Machine-learning estimates, not calculations

ML-r2SCAN+rVV10 predicts that cubic LaSn3(100) on top of cubic Nb3Al2C(100) has an ideal work of separation (W_sep) of 2.73 J m⁻². ML-r2SCAN+rVV10 gives fcc Cu(110) on top of cubic GaSb(110) (remark: this method failed a lab check: work of separation) an ideal work of separation (W_sep) of 2.13 J m⁻². ML-r2SCAN+rVV10 predicts that hexagonal Zr5Al3C(10-10) on top of hexagonal NdGa2(10-11) has an ideal work of separation (W_sep) of 2.51 J m⁻². ML-r2SCAN+rVV10 predicts that chalcopyrite CuInTe2(001) on top of cubic NaF(100) has an ideal work of separation (W_sep) of 0.13 J m⁻². ML-r2SCAN+rVV10 predicts that cubic ZnTe(111)B on top of rhombohedral Bi2Te2Se(0001) has an ideal work of separation (W_sep) of 0.28 J m⁻². ML-r2SCAN+rVV10 predicts that half-Heusler ZrCoBi(110) on top of tetragonal CuGaS2(110) has an ideal work of separation (W_sep) of 1.38 J m⁻². ML-r2SCAN+rVV10 gives Pm-3m SrHg(110) on Fm-3m K2O(111) (remark: this method failed a lab check: work of separation) an ideal work of separation (W_sep) of 0.56 J m⁻². ML-r2SCAN+rVV10 gives Fm-3m Al(111) on I-42d AgGaTe2(110) (remark: this method failed a lab check: work of separation) an ideal work of separation (W_sep) of 0.76 J m⁻². ML-r2SCAN+rVV10 predicts that MgCu2-type HfMo2(100) on top of cubic Ir(111) has an ideal work of separation (W_sep) of 5.53 J m⁻². ML-r2SCAN+rVV10 predicts that body-centered cubic Mo(110) on top of anti-ThCr2Si2-type La2BiO2(103) has an ideal work of separation (W_sep) of 1.99 J m⁻². ML-r2SCAN+rVV10 gives cubic InSb(110) on top of orthorhombic Sb2S3(100) an ideal work of separation (W_sep) of 0.21 J m⁻². ML-r2SCAN+rVV10 predicts that Pm-3n V3Ge(110) on R-3m Bi(01-12) has an ideal work of separation (W_sep) of 2.74 J m⁻². ML-r2SCAN+rVV10 gives Pm-3m PrCd(111) on P63/mmc Zn(10-10) an ideal work of separation (W_sep) of 2.03 J m⁻². ML-r2SCAN+rVV10 predicts that cubic Ge(110) on top of hexagonal SrAgP(10-10) has an ideal work of separation (W_sep) of 1.19 J m⁻². ML-r2SCAN+rVV10 gives the orthorhombic perovskite-type LaInO3(100)–Pd(111) interface (remark: this method failed a lab check: a work of adhesion's change between two substrates) a separation work of 1.63 J m⁻². ML-r2SCAN+rVV10 predicts that Pm-3m ErMg(100) on P63mc Ru7B3(10-10) has an ideal work of separation (W_sep) of 4.46 J m⁻². ML-r2SCAN+rVV10 gives I-42d ZnCN2(110) on P-3m1 MgO2H2(0001) an ideal work of separation (W_sep) of 0.42 J m⁻². ML-r2SCAN+rVV10 gives Fm-3m Ag(111) on F-43m CuI(110) (remark: this method failed a lab check: work of separation) an ideal work of separation (W_sep) of 0.63 J m⁻². ML-r2SCAN+rVV10 predicts that hexagonal Ti2GaC(0001) on top of cubic CoSi2(110) has an ideal work of separation (W_sep) of 4.86 J m⁻². ML-r2SCAN+rVV10 predicts that tetragonal YSi2(103) on top of cubic GaP(110) (remark: this method failed a lab check: work of separation) has an ideal work of separation (W_sep) of 0.98 J m⁻². ML-r2SCAN+rVV10 predicts that hexagonal close-packed Os(0001) on top of rhombohedral TlSbTe2(01-12) (remark: this method failed a lab check: work of separation) has an ideal work of separation (W_sep) of 1.95 J m⁻². ML-r2SCAN+rVV10 predicts that R-3c Zr3O(11-23) on P42/mnm TaO2(100) has an ideal work of separation (W_sep) of 2.7 J m⁻². ML-r2SCAN+rVV10 predicts that C2/m NbTe2(20-1) on P6/mmm NdGa2(0001) has an ideal work of separation (W_sep) of 1.73 J m⁻². ML-r2SCAN+rVV10 predicts that P63/mmc Mo2GaC(0001) on C2/m As2Te3(100) (remark: this method failed a lab check: work of separation) has an ideal work of separation (W_sep) of 3.22 J m⁻².